Surrogate-model predictions

crystal	theory	remark	ideal work of separation (W_sep) [J/m2]
film of hexagonal HfB2 (10-11) on orthorhombic FeSe2 (001)	ML-estimated r2SCAN+rVV10	this method failed a lab check: work of separation	2.2
film of cubic LaRh2 (110) on cubic Rb2S (110)	ML-estimated r2SCAN+rVV10	this method failed a lab check: work of separation	1.09
film of cubic TmAu (100) on hexagonal Cr2AlC (0001)	ML-estimated r2SCAN+rVV10	-	3.51
film of cubic SrTiO3 (100) on defect chalcopyrite ZnIn2Se4 (001)	ML-estimated r2SCAN+rVV10	-	0.99
C2/m Ni3Sn4(001) on P6/mmm NbB2(10-11)	ML-estimated r2SCAN+rVV10	-	2.17
film of tetragonal MoO2 (001) on monoclinic Nb2Se (001)	ML-estimated r2SCAN+rVV10	-	1.56
film of rutile-type RuO2 (110) on tetragonal Ni2B (211)	ML-estimated r2SCAN+rVV10	-	2.44
film of monoclinic Al2Ge2O7 (100) on orthorhombic SrCaSi (001)	ML-estimated r2SCAN+rVV10	-	2.39